| Compound | Symmetry | System | Theory | Remark | (0/-) thermodynamic transition level above the valence band edge [eV] |
|---|---|---|---|---|---|
| BaSiF6 | R-3, rhombohedral | fluorine vacancy defect | ML-DD-RSH-CAM | further charges may be stable | 9.34 |